Hf2ScTi3W12 (space group P-1), (1-10) surface by ML-RPBE -> C adsorption energy (RPBE) 0.24 eV
cubic RuMn4Mo (space group F-43m) by ML-r2SCAN -> ħω_p 2.09 eV